Estimates, from a fitted model

compound | ML-estimated atomic volume [Å³]
HgC$_{5}$OH$_{3}$Br$_{2}$Cl$_{2}$ 17.4
InCu7Sb2S6 18.7
Ca1 Pr2 S4 23
H12 N4 O4 Pd1 Ti1 [I4$_{1}$/amd] 8.8
Cs2 Na1 O4 P1 18.1
As2K2MgO10W 14.9
BaGdCrCuO5 [P4mm] 12.8
Eu1 Na1 O8 Se2 13.7